| crystal | method | unrelaxed work of separation W<sub>sep</sub> [J m⁻²] |
|---|---|---|
| monolayer WSi2N4 on Mg(0001) | ML-r2SCAN+rVV10 | 0.21 |
| monolayer antimonene on Sc(0001) | ML-r2SCAN+rVV10 | 3.53 |
| monolayer GaS on Os(0001) | ML-r2SCAN+rVV10 | 1.03 |
| monolayer GaS on Rh(111) | ML-r2SCAN+rVV10 | 1.23 |
| ML WSSe (Se side down)/Zr(0001) interface | ML-r2SCAN+rVV10 | 1.70 |
| monolayer WSi2N4 on Au(100) | ML-r2SCAN+rVV10 | 0.50 |
| ML ZrSe<sub>2</sub>/VSe<sub>2</sub> interface | ML-r2SCAN+rVV10 | 0.27 |
| monolayer InSe on NiAl(110) | ML-r2SCAN+rVV10 | 0.37 |
| ML GaS/CuZn(110) interface | ML-r2SCAN+rVV10 | 0.30 |
| ML MoSSe (S side down)/TiS<sub>2</sub> interface | ML-r2SCAN+rVV10 | 0.29 |
| ML ZrS<sub>2</sub>/Sn(101) interface | ML-r2SCAN+rVV10 | 0.47 |
| ML BiOCl/graphite interface | ML-r2SCAN+rVV10 | 0.25 |
| ML HfSe<sub>2</sub>/Re(0001) interface | ML-r2SCAN+rVV10 | 1.24 |
| ML SnSe<sub>2</sub>/Au(110) interface | ML-r2SCAN+rVV10 | 0.99 |
| ML MoS<sub>2</sub>/Ta<sub>2</sub>Se interface | ML-r2SCAN+rVV10 | 0.35 |
| ML GaS/VS<sub>2</sub> interface | ML-r2SCAN+rVV10 | 0.26 |
| ML arsenene/Mo(111) interface | ML-r2SCAN+rVV10 | 4.41 |
| ML SnSe<sub>2</sub>/TiTe<sub>2</sub> interface | ML-r2SCAN+rVV10 | 0.25 |
| monolayer TiS3 on Ti3C2Cl2 | ML-r2SCAN+rVV10 | 0.28 |
| ML PtTe<sub>2</sub>/ZrTe<sub>2</sub> interface | ML-r2SCAN+rVV10 | 0.26 |
| monolayer ZrS3 on TiC(100) | ML-r2SCAN+rVV10 | 0.43 |
| ML HfSe<sub>2</sub>/HfN(100) interface | ML-r2SCAN+rVV10 | 1.63 |
| ML α-In<sub>2</sub>Se<sub>3</sub> (tetrahedral In down)/As(01-12) interface | ML-r2SCAN+rVV10 | 0.28 |
| ML InSe/PtTe interface | ML-r2SCAN+rVV10 | 0.31 |
| ML TiS<sub>3</sub>/Ti<sub>2</sub>CCl<sub>2</sub> interface | ML-r2SCAN+rVV10 | 0.28 |
| ML GaSe/TiN(100) interface | ML-r2SCAN+rVV10 | 0.59 |
| monolayer SnO on Au(100) | ML-r2SCAN+rVV10 | 1.31 |
| ML ZrS<sub>3</sub>/PtTe interface | ML-r2SCAN+rVV10 | 0.30 |
| monolayer phosphorene on Cu(111) | ML-r2SCAN+rVV10 | 1.49 |
| ML GaSe/HfSiS interface | ML-r2SCAN+rVV10 | 0.27 |
| ML PdSe<sub>2</sub>/AuAl<sub>2</sub>(111) interface | ML-r2SCAN+rVV10 | 2.08 |
| ML GaS/NbN(100) interface | ML-r2SCAN+rVV10 | 1.12 |